A fitted model's guesses for known or invented materials

We ran an ML model of a dielectric-dependent hybrid + spin-orbit coupling on the β-AlIn0.5Ga0.5O3–β-Al0.5In0.25Ga1.25O3 heterointerface, coherently strained to (010)-oriented β-Al0.5Ga1.5O3 (remark: this method failed a lab check) and found that its barrier height for electrons going from β-AlIn0.5Ga0.5O3 to β-Al0.5In0.25Ga1.25O3 is 0.23 eV.
We ran an ML model of a dielectric-dependent hybrid + spin-orbit coupling on the AgNbO3–SrHf0.25Sn0.75O3 heterointerface, coherently strained to (001)-oriented NdGaO3 (remark: this method failed a lab check) and found that its barrier height for electrons going from AgNbO3 to SrHf0.25Sn0.75O3 is 2.12 eV.
We ran an ML model of a dielectric-dependent hybrid + spin-orbit coupling on the BaSnO3–Ba0.5Sr0.5TiO3 heterointerface, coherently strained to (001)-oriented YInO3 (remark: this method failed a lab check) and found that its barrier height for electrons going from BaSnO3 to Ba0.5Sr0.5TiO3 is 0.58 eV.
We ran an ML model of a dielectric-dependent hybrid + spin-orbit coupling on the KTaO3–SrZrO3 heterointerface, coherently strained to (001)-oriented SrTiO3 (remark: this method failed a lab check) and found that its barrier height for electrons going from KTaO3 to SrZrO3 is 1.93 eV.
We ran an ML model of a dielectric-dependent hybrid + spin-orbit coupling on the KTa0.75Nb0.25O3–SrZrO3 heterointerface, coherently strained to (001)-oriented CaSnO3 (remark: this method failed a lab check) and found that its barrier height for electrons going from KTa0.75Nb0.25O3 to SrZrO3 is 2.11 eV.
When the β-(In0.25Ga0.75)2O3–β-Al1.25In0.5Ga0.25O3 heterointerface, coherently strained to (001)-oriented β-Ga2O3 is calculated with an ML model of a dielectric-dependent hybrid + spin-orbit coupling (remark: this method failed a lab check), the barrier height for electrons going from β-In0.5Ga1.5O3 to β-Al1.25In0.5Ga0.25O3 is 0.77 eV.
We ran an ML model of a dielectric-dependent hybrid + spin-orbit coupling on the K0.5Ag0.5NbO3–SrHfO3 heterointerface, coherently strained to (001)-oriented GdScO3 (remark: this method failed a lab check) and found that its barrier height for electrons going from K0.5Ag0.5NbO3 to SrHfO3 is 2.92 eV.
When BiScO3/Ba0.5Pb0.5Hf0.5Ti0.5O3 on PrScO3(001) is calculated with an ML model of a dielectric-dependent hybrid + spin-orbit coupling (remark: this method failed a lab check), the barrier height for electrons going from BiScO3 to Ba0.5Pb0.5Hf0.5Ti0.5O3 is -0.13 eV.
When the β-(Al0.75In0.25)2O3–β-Al0.75In0.25GaO3 heterointerface, coherently strained to (−201)-oriented β-In0.25Ga1.75O3 is calculated with an ML model of a dielectric-dependent hybrid + spin-orbit coupling (remark: this method failed a lab check), the barrier height for electrons going from β-Al1.5In0.5O3 to β-Al0.75In0.25GaO3 is -0.51 eV.
When SrSn0.75Ti0.25O3/Ba0.5Pb0.5ZrO3 on Ba0.5Ca0.5TiO3(001) is calculated with an ML model of a dielectric-dependent hybrid + spin-orbit coupling (remark: this method failed a lab check), the barrier height for electrons going from SrSn0.75Ti0.25O3 to Ba0.5Pb0.5ZrO3 is -0.32 eV.
When BaHf0.5Ti0.5O3/BaSnO3 on BiAl0.25Sc0.75O3(001) is calculated with an ML model of a dielectric-dependent hybrid + spin-orbit coupling (remark: this method failed a lab check), the barrier height for electrons going from BaHf0.5Ti0.5O3 to BaSnO3 is -1.19 eV.
When the Sr0.5Pb0.5ZrO3–La0.5Y0.5Al0.75Sc0.25O3 heterointerface, coherently strained to (001)-oriented La0.5Bi0.5ScO3 is calculated with an ML model of a dielectric-dependent hybrid + spin-orbit coupling (remark: this method failed a lab check), the barrier height for electrons going from Sr0.5Pb0.5ZrO3 to La0.5Y0.5Al0.75Sc0.25O3 is 1.49 eV.
When LaInO3/PbTiO3 on GdScO3(001) is calculated with an ML model of a dielectric-dependent hybrid + spin-orbit coupling (remark: this method failed a lab check), the barrier height for electrons going from LaInO3 to PbTiO3 is -1.71 eV.
When the β-Al0.75In0.25GaO3–β-Al0.5In0.25Ga1.25O3 heterointerface, coherently strained to (010)-oriented β-Ga2O3 is calculated with an ML model of a dielectric-dependent hybrid + spin-orbit coupling (remark: this method failed a lab check), the barrier height for electrons going from β-Al0.75In0.25GaO3 to β-Al0.5In0.25Ga1.25O3 is -0.29 eV.
We ran an ML model of a dielectric-dependent hybrid + spin-orbit coupling on the PbGeO3–LaScO3 heterointerface, coherently strained to (001)-oriented Ba0.5Pb0.5TiO3 (remark: this method failed a lab check) and found that its barrier height for electrons going from PbGeO3 to LaScO3 is 3.95 eV.
We ran an ML model of a dielectric-dependent hybrid + spin-orbit coupling on the YInO3–SrSnO3 heterointerface, coherently strained to (001)-oriented YAlO3 (remark: this method failed a lab check) and found that its barrier height for electrons going from YInO3 to SrSnO3 is -1.19 eV.
When the YAl0.25In0.75O3–K0.5Na0.5Ta0.25Nb0.75O3 heterointerface, coherently strained to (001)-oriented LaInO3 is calculated with an ML model of a dielectric-dependent hybrid + spin-orbit coupling (remark: this method failed a lab check), the barrier height for electrons going from YAl0.25In0.75O3 to K0.5Na0.5Ta0.25Nb0.75O3 is -1.85 eV.
We ran an ML model of a dielectric-dependent hybrid + spin-orbit coupling on β-Al0.25Ga1.75O3/β-Al1.25In0.25Ga0.5O3 on β-Al0.75Ga1.25O3(010) (remark: this method failed a lab check) and found that its barrier height for electrons going from β-Al0.25Ga1.75O3 to β-Al1.25In0.25Ga0.5O3 is 0.48 eV.
When Sr0.5Pb0.5TiO3/La0.5Y0.5Al0.25Sc0.75O3 on YInO3(001) is calculated with an ML model of a dielectric-dependent hybrid + spin-orbit coupling (remark: this method failed a lab check), the barrier height for electrons going from Sr0.5Pb0.5TiO3 to La0.5Y0.5Al0.25Sc0.75O3 is 2.70 eV.
When Ba0.5Pb0.5Hf0.25Sn0.75O3/Sr0.5Ca0.5ZrO3 on Ba0.5Pb0.5SnO3(001) is calculated with an ML model of a dielectric-dependent hybrid + spin-orbit coupling (remark: this method failed a lab check), the barrier height for electrons going from Ba0.5Pb0.5Hf0.25Sn0.75O3 to Sr0.5Ca0.5ZrO3 is 1.26 eV.
When β-Al1.25In0.25Ga0.5O3/β-Al1.25In0.5Ga0.25O3 on β-Ga2O3(−201) is calculated with an ML model of a dielectric-dependent hybrid + spin-orbit coupling (remark: this method failed a lab check), the barrier height for electrons going from β-Al1.25In0.25Ga0.5O3 to β-Al1.25In0.5Ga0.25O3 is -0.13 eV.
We ran an ML model of a dielectric-dependent hybrid + spin-orbit coupling on the β-(Al0.25Ga0.75)2O3–β-(Al0.75In0.25)2O3 heterointerface, coherently strained to (001)-oriented β-In0.5Ga1.5O3 (remark: this method failed a lab check) and found that its barrier height for electrons going from β-Al0.5Ga1.5O3 to β-Al1.5In0.5O3 is 0.53 eV.
When the PbZr0.25Ti0.75O3–PbSnO3 heterointerface, coherently strained to (001)-oriented LaInO3 is calculated with an ML model of a dielectric-dependent hybrid + spin-orbit coupling (remark: this method failed a lab check), the barrier height for electrons going from PbZr0.25Ti0.75O3 to PbSnO3 is 0.14 eV.
When the Ba0.5Sr0.5Zr0.5Ti0.5O3–Ba0.5Pb0.5Hf0.25Ti0.75O3 heterointerface, coherently strained to (001)-oriented KSbO3 is calculated with an ML model of a dielectric-dependent hybrid + spin-orbit coupling (remark: this method failed a lab check), the barrier height for electrons going from Ba0.5Sr0.5Zr0.5Ti0.5O3 to Ba0.5Pb0.5Hf0.25Ti0.75O3 is -0.76 eV.
We ran an ML model of a dielectric-dependent hybrid + spin-orbit coupling on the AgNbO3–BaSnO3 heterointerface, coherently strained to (001)-oriented YSc0.25In0.75O3 (remark: this method failed a lab check) and found that its barrier height for electrons going from AgNbO3 to BaSnO3 is 0.07 eV.
When the BiSc0.5Lu0.5O3–CaSnO3 heterointerface, coherently strained to (001)-oriented SrTiO3 is calculated with an ML model of a dielectric-dependent hybrid + spin-orbit coupling (remark: this method failed a lab check), the barrier height for electrons going from BiSc0.5Lu0.5O3 to CaSnO3 is -0.24 eV.
When the KNb0.25Sb0.75O3–CaZrO3 heterointerface, coherently strained to (001)-oriented Ba0.5Pb0.5TiO3 is calculated with an ML model of a dielectric-dependent hybrid + spin-orbit coupling (remark: this method failed a lab check), the barrier height for electrons going from KNb0.25Sb0.75O3 to CaZrO3 is 3.29 eV.
We ran an ML model of a dielectric-dependent hybrid + spin-orbit coupling on the β-(Al0.375Ga0.625)2O3–β-(Al0.625Ga0.375)2O3 heterointerface, coherently strained to (−201)-oriented β-AlIn0.25Ga0.75O3 (remark: this method failed a lab check) and found that its barrier height for electrons going from β-Al0.75Ga1.25O3 to β-Al1.25Ga0.75O3 is 0.45 eV.
When the LaScO3–Sr0.5Pb0.5SnO3 heterointerface, coherently strained to (001)-oriented NdScO3 is calculated with an ML model of a dielectric-dependent hybrid + spin-orbit coupling (remark: this method failed a lab check), the barrier height for electrons going from LaScO3 to Sr0.5Pb0.5SnO3 is -2.46 eV.
We ran an ML model of a dielectric-dependent hybrid + spin-orbit coupling on the KTaO3–Ba0.5Sr0.5TiO3 heterointerface, coherently strained to (001)-oriented NdGaO3 (remark: this method failed a lab check) and found that its barrier height for electrons going from KTaO3 to Ba0.5Sr0.5TiO3 is -0.02 eV.
We ran an ML model of a dielectric-dependent hybrid + spin-orbit coupling on the β-Al0.75In0.5Ga0.75O3–β-Al1.25In0.5Ga0.25O3 heterointerface, coherently strained to (−201)-oriented β-Al1.5Ga0.5O3 (remark: this method failed a lab check) and found that its barrier height for electrons going from β-Al0.75In0.5Ga0.75O3 to β-Al1.25In0.5Ga0.25O3 is 0.46 eV.